CaO$_{6}$Sc$_{2}$Ti (R3, rhombohedral) by ML-r²SCAN → hole effective mass m$_{h}$* 4.8 m_0